Neural-network predictions for materials that may not exist (not calculations)

| formula | symmetry | functional | result |
|---|---|---|---|
| BeGa2Se4 | No. 82 | ML-DFT-r2SCAN | hole-polaron mass m_pol 0.74 m₀ |
| Be8FeSn3Pd12 | No. 62 | ML-DFT-r2SCAN | Q_LSP (−ε′/ε″) at 633 nm 0.42 |
| Nb4TiAl3 | No. 47 | ML-DFT-r2SCAN | bare conduction-electron plasma energy Ep 4.07 eV |
| Sc25AlO39 | P1 | ML-r²SCAN+U shifted to the HSE06 gap | Abbe coefficient 40.1 |